Estimates from a network trained on simulations for materials that may not exist.

With ML-r2SCAN, we obtain for ZrNi3B2 (Imma) an interband contribution to ε2 at 2 eV of 17.4. With ML-HSE06, we obtain for the (210) surface of Mg6ZrO8 (Fm-3m) (from the bulk band edges) an electron affinity χ of 0.30 eV. With ML-r2SCAN, we obtain for Ba4Mg3Cr9Ir2W4 (P-3m1) a spectral reflectance R(λ) at 633 nm of 50.1 %. With ML-r2SCAN+rVV10, we obtain for trigonal Sr2BaO3 (P-3m1, no. 164) a total magnetic moment per atom of 0.000 Bohr magnetons per atom. Calculations on rhombohedral KSbF6 (R-3, no. 148) with ML-r2SCAN yield an estimated slope of Eg versus the natural logarithm of volume of -0.40 eV. Calculations on triclinic NiGa6WO12 (P-1, no. 2) with ML-r2SCAN+U yield an estimated slope of Eg versus the natural logarithm of volume of -1.71 eV. Calculations on triclinic CrC10N2H8Br2Cl2 (P-1, no. 2) with ML-HSE06 yield an estimated smallest direct gap of 2.52 eV. Calculations on monoclinic HfTi6S12 (C2/m, no. 12) with ML-r2SCAN yield a product of electrical resistivity ρ and carrier mean free path λ of 30.6 ×10⁻¹⁶ Ω m². With ML-r2SCAN+rVV10, we obtain for monoclinic LaAlBiSbS2Br8 (P2_1/c, no. 14) a SOC-corrected cohesive energy of 3.34 eV per atom. Calculations on ZnGaF6 (Fm-3m) with ML-r2SCAN yield an energy of the lowest plasmon mode of 1.7 eV. Calculations on tetragonal AgTiPt6 (P4/mmm, no. 123) with ML-r2SCAN yield a product of electrical resistivity ρ and carrier mean free path λ of 9.1 ×10⁻¹⁶ Ω m². Calculations on tetragonal Ti2NbIn (P4/mmm, no. 123) with ML-r2SCAN yield an imaginary part of the dielectric constant at a wavelength of 633 nm of 23.3. With ML-r2SCAN, we obtain for orthorhombic Mn4Al3Cu9 (Cmmm, no. 65) an imaginary part of the dielectric constant at a wavelength of 633 nm of 13.7. With ML-r2SCAN, we obtain for AlS (Fm-3m) a 700–1350 nm absorption cross section per volume of a sphere in water in the small-particle limit of 8.47 μm²/μm³. With ML-r2SCAN+rVV10, we obtain for Ti-terminated TiB2 (0001) covered by Na (110) (remark: this method failed a lab check) an equilibrium contact angle of 0 degrees. With ML-r2SCAN+rVV10 and r2SCAN, we obtain for trigonal WNiSeS3 (P3m1, no. 156) an energy-harvesting figure of merit FOM_max of 0.31 GPa. Calculations on GaRh15O24 (P1) with ML-r2SCAN+U yield a modulus of elasticity in tension of 251 GPa. Calculations on a neutral bismuth-site vacancy in monoclinic Bi8O3Te9 (C2/m, no. 12) (bismuth chemical potential at its upper limit) with ML-r2SCAN+rVV10 yield a formation energy of the unrelaxed defect of 2.58 eV. Calculations on tetragonal NiRh4Ag3 (I4/mmm, no. 139) with ML-r2SCAN yield an elastic constant C12 of 124 GPa. With ML-HSE06, we obtain for Ba20OTe19 (P-4n2) an estimated band gap in the presence of spin-orbit coupling of 1.91 eV. Calculations on Ca3Al4Sn2 (C2/m) with ML-r2SCAN (remark: probably metallic, and in good metals electrons carry most of the heat) yield a κL,min of 0.729 W/(m K). With ML-r2SCAN, we obtain for beta-SrUO4 a ΣI_IR of 5832 km/mol. Calculations on tetragonal Mn4TlAgF14 (I-4, no. 82) with ML-r2SCAN+U yield a max. atomic-sphere spin moment ms of 3.67 μ_B. With ML-r2SCAN, we obtain for rhombohedral PrAu4Al3 (R-3m, no. 166) a 400–700 nm absorption cross section per volume of a sphere in water in the small-particle limit of 15.2 μm²/μm³.